Surrogate-model predictions

Crystal & Space group & System & Functional & Remark & Result \\
\hline
wurtzite BeO & P63mc & Ge on Be's site next to a vacancy of O & ML-predicted HSE06 & shallow levels aren't counted & (0/1−) charge transition level above the VBM 7.1 eV \\
m-hafnium oxide & - & Ag_Hf-O_i associate & estimated HSE06 & - & binding energy Eb (positive if bound) for Ag_Hf× + O_i× -> (Ag_Hf–O_i)× 1.4 eV \\
HfZrO4 & Pc & Br on O's site next to W on Hf's site, an ordered alloy & ML-predicted HSE06 & - & binding energy Eb (positive if bound) for Br_O• + W_Hf• -> (Br_O–W_Hf)•• 0.2 eV \\
2H-WSe2 & P63/mmc & N on Se's site next to Re on W's site & surrogate HSE06 & - & binding energy Eb (positive if bound) for N_Se′ + Re_W• -> (N_Se–Re_W)× 0.42 eV \\
m-zirconia & - & defect pair of a magnesium atom occupying a zirconium lattice site and vanadium at an interstitial site & surrogate HSE06 & - & binding energy Eb (positive if bound) for neutral pair from neutral constituents 6.18 eV \\
silicon carbide (SiC) & P63mc & diffusion of the Fe_Si-V_Si complex, 4H, charge state 0 & estimated r2SCAN & - & migration barrier 4.67 eV \\
indium phosphide (InP) & F-43m & interstitial platinum diffusion, zinc-blende, charge state 0 & surrogate r2SCAN & - & migration barrier 0.74 eV \\
diamond cubic silicon & - & Ag_Si-Cu_i associate & ML-estimated HSE06 & - & binding energy Eb (positive if bound) for p-type limit, EF = Ev 0.45 eV \\
sapphire (alumina) & - & defect pair of an aluminum-site vacancy and vanadium at an interstitial site & surrogate HSE06 & - & binding energy Eb (positive if bound) for V_Al× + vanadium_i••• -> (V_Al–vanadium_i)••• 2.82 eV \\
BN & F-43m & C on B's site next to Y on B's site & estimated HSE06 & - & binding energy Eb (positive if bound) for p-type limit, EF = Ev 0.13 eV \\
cubic gallium arsenide & - & Se_As-Si_Ga associate & estimated HSE06 & - & binding energy Eb (positive if bound) for Se_As• + Si_Ga• + 2 e⁻ -> (Se_As–Si_Ga)× -0.1 eV \\
w-aluminum nitride & - & C_N-Cl_N associate & surrogate HSE06 & - & binding energy Eb (positive if bound) for n-type limit, EF = Ec 0.32 eV \\
aluminum arsenide (AlAs) & F-43m & diffusion of the C_As-V_As complex, zinc-blende, charge state -2 & surrogate r2SCAN & - & migration barrier 2.55 eV \\
zinc-blende gallium phosphide & F-43m & La_Ga-O_i associate & estimated HSE06 & - & binding energy Eb (positive if bound) for La_Ga× + O_i× -> (La_Ga–O_i)× 0.28 eV \\
zinc oxide (ZnO) & P63mc & interstitial silicon diffusion, wurtzite, charge state 0 & ML-predicted r2SCAN & - & migration barrier 0.94 eV \\
cuprite cuprous oxide & - & La_Cu-Mo_Cu associate & estimated HSE06 & - & binding energy Eb (positive if bound) for neutral pair from neutral constituents 0.36 eV \\
carbon (C) & Fd-3m & Si_C-Sn_C associate & ML-estimated HSE06 & shallow levels aren't counted & (1+/0) charge transition level above the VBM 1.18 eV \\
germanium-I & - & Be_Ge-Zn_Ge associate & ML-predicted HSE06 & shallow levels aren't counted & (1−/2−) charge transition level above the VBM 0.12 eV \\
cubic scandium oxide & - & As_Sc-N_O associate & surrogate HSE06 & shallow levels aren't counted & (6+/5+) charge transition level above the VBM 0.57 eV \\
beta-Ga2O3 & C2/m & P on Ga's site next to Sn on Ga's site & surrogate HSE06 & - & binding energy Eb (positive if bound) for EF = Ev + Eg/2 -0.62 eV \\
bixbyite yttrium oxide & - & Zn_Y-N_i associate & estimated HSE06 & - & binding energy Eb (positive if bound) for Zn_Y′ + N_i•• -> (Zn_Y–N_i)• 1.91 eV \\
alpha-quartz silica & - & F_O-Zn_Si associate & ML-predicted HSE06 & shallow levels aren't counted & (1−/3−) charge transition level above the VBM 7.64 eV \\
anatase TiO2 & I41/amd & C on Ti's site next to a vacancy of Ti & ML-estimated HSE06 & - & binding energy Eb (positive if bound) for neutral pair from neutral constituents 0.88 eV \\
zinc-blende SiGe & F-43m & Sb on Si's site next to interstitial F, an ordered alloy & estimated HSE06 & shallow levels aren't counted & (2+/0) charge transition level above the VBM 0.01 eV \\
rhombohedral perovskite lanthanum aluminate & - & Zn_La-Li_i associate & surrogate HSE06 & - & binding energy Eb (positive if bound) for Zn_La• + Li_i• -> (Zn_La–Li_i)•• 0.57 eV \\
disilicon dinitride oxide (Si2N2O) & Cmc21 & I_N-Si_i associate & ML-predicted HSE06 & shallow levels aren't counted & (1−/2−) charge transition level below the CBM 1.24 eV \\
α-tin monoxide & P4/nmm & Sr_Sn-Cl_i associate & ML-HSE06 & shallow levels aren't counted & (1+/1−) charge transition level above the VBM 0.41 eV \\
CaF2 & Fm-3m & S migration by the interstitial mechanism, fluorite-type, charge -2 & ML-HSE06 & - & migration barrier 1.58 eV \\
Nb & Im-3m & K migration by the vacancy mechanism, bcc, on Nb's site, paired with a vacancy of Nb & ML-predicted r2SCAN & - & migration barrier 1.47 eV \\
InGaZnO4 & P2/m & As on Zn's site next to Sn on Ga's site, an ordered alloy & ML-HSE06 & - & binding energy Eb (positive if bound) for n-type limit, EF = Ec -0.27 eV \\
yttrium oxyfluoride (YOF) & R-3m & diffusion of the W_Y-V_Y complex, rhombohedral, charge state 0 & ML-predicted HSE06 & - & migration barrier 3.57 eV \\
indium oxide (In2O3) & Ia-3 & interstitial nitrogen diffusion, bixbyite, charge state -3 & ML-r2SCAN & - & migration barrier 2.09 eV \\